{"compound": "Al8Hf3N12", "space_group": "P31m", "system": "(10-10) surface plane", "method": "ML-r2SCAN+rVV10", "ionization energy [eV]": 5.11}
{"compound": "Ga2MoN4", "space_group": "R-3", "system": "(10-17) surface plane", "method": "ML-r²SCAN", "ionization energy [eV]": 5.57}
{"compound": "Au(111) on Ta-ended 211 MAX-type Ta2AlC(0001)", "method": "ML-r2SCAN+rVV10", "remark": "this method failed a lab check", "work of separation [J/m²]": 4.26}
{"compound": "NaCrTe2", "space_group": "Fd-3m", "method": "ML-r²SCAN", "electronic permittivity by r2SCAN": 10.9}
{"compound": "La2ZnVO6", "space_group": "R32", "method": "ML-HSE", "predicted band gap [eV]": 2.83}
{"compound": "amorphous Sr65As35 oxynitride with 22% N", "method": "an ML model of a learned potential", "density [g/cm³]": 4.33}
{"compound": "MgWSb", "space_group": "P-62m", "system": "(20-21) surface", "method": "ML-r²SCAN", "surface energy [J/m²]": 0.76}
{"compound": "Er3AlTiS7", "space_group": "P6_3", "system": "neutral vacant S site, sulfur chemical potential at its upper limit", "method": "ML-r²SCAN", "formation energy [eV]": 4.09}